- Lu10Al2Br15 (#2): ML-r2SCAN+rVV10 heat of formation -1.57 eV per atom
- Mn7Zn8Ni20Ru (Fmm2): ML-r²SCAN heat of formation -0.20 eV per atom